Within an ML model of a dielectric-dependent hybrid with spin–orbit coupling, Ba0.5Pb0.5SnO3/KNbO3, coherently strained to (001)-oriented K0.5Ag0.5NbO3 (remark: this method failed a lab check) is found to have an electron barrier from the first layer into the second of -0.4 eV.
Within ML-r²SCAN with HSE06's shift, amorphous Sb34Ge8Te58 (remark: a learned potential made the glass; this method failed a lab check) is found to have a predicted Tauc gap of 0.7 eV.
LiLaTa2O7 (I-4m2) was studied in ML-hybrid DFT (HSE06), where its formation energy equals -3.1 eV per atom.
Ga3Cd5MgP5Cl9 (P-3m1, No. 164) was studied in ML-r²SCAN+rVV10, where its hole mass equals 2.6 m_e.